Estimated by a model fitted to DFT

crystal, symmetry, case, functional, remark, result
Si, -, palladium-aluminum pair (PdSi–AlSi), ML-HSE06, shallow levels aren't counted, (1+/0) thermodynamic transition level above the valence band edge 0.38 eV
β-Ga2O3, -, chromium-fluorine pair (Cr(i)–F(O)), estimated HSE06, shallow levels aren't counted, (4+/3+) thermodynamic transition level above the valence band edge 1.06 eV
ZnGaInO4, P2/m, "vacancy-yttrium pair (VO–YGa), atomically ordered alloy", ML-predicted HSE06, -, pair binding energy (isolated defects minus complex) for E_F at midgap 0.17 eV
InP, -, lithium-cadmium pair (LiIn–CdIn), ML-estimated HSE06, -, pair binding energy (isolated defects minus complex) for E_F at the VBM 0.57 eV
AlN, P63mc, "Cr migration by the interstitial mechanism, wurtzite, charge +2", ML-estimated r²SCAN, -, migration barrier 2.43 eV
polar orthorhombic HfO2, Pca2_1, niobium-aluminum pair (NbHf–AlHf), ML-HSE06, shallow levels aren't counted, (4−/5−) thermodynamic transition level above the valence band edge 5.91 eV
4H-SiC, -, potassium-tin pair (K(i)–Sn(C)), ML-predicted HSE06, -, pair binding energy (isolated defects minus complex) for neutral pair from neutral constituents 0.3 eV
θ-Al2O3, C2/m, fluorine-bromine pair (FO–BrO), ML-HSE06, shallow levels aren't counted, (0/2−) thermodynamic transition level above the valence band edge 6.51 eV
2H-WSe2, P63/mmc, Ba on W's site next to N on Se's site, surrogate HSE06, -, pair binding energy (isolated defects minus complex) for (Ba(W)–N(Se)) (q = +1) formed from Ba(W) (q = +1) + N(Se) (q = 0) 1.02 eV
rutile SnO2, P4_2/mnm, antimony-beryllium pair (SbSn–BeSn), surrogate HSE06, -, pair binding energy (isolated defects minus complex) for (Be(Sn)–Sb(Sn)) (q = 0) formed from Be(Sn) (q = -1) + Sb(Sn) (q = +1) 0.66 eV
tetragonal ZrO2, -, "interstitial gold (Au(i)) diffusion, charge state -1", ML-estimated r²SCAN, -, migration barrier 1.37 eV
α-quartz SiO2, P3_221, tellurium-phosphorus pair (TeO–PO), ML-predicted HSE06, -, pair binding energy (isolated defects minus complex) for (P(O)–Te(O)) (q = -1) formed from P(O) (q = -1) + Te(O) (q = 0) 0.9 eV